Estimates for ideal, clean interfaces

crystal; method; remark; work per unit area to separate the interface into two free surfaces [J/m^2]
NaCl(100) covered by PtF4(010); ML-r2SCAN+rVV10; -; 0.39
CuAlSe2(110) covered by NdPt2(110); ML-r2SCAN+rVV10; this method failed a lab check: work of separation; 1.69
P-31c Ti3O(10-10) on P42/n Ag4SiO4(110); ML-r2SCAN+rVV10; this method failed a lab check: work of separation; 3.8
TmAu(100) covered by Fe4N(100); ML-r2SCAN+rVV10; -; 3.19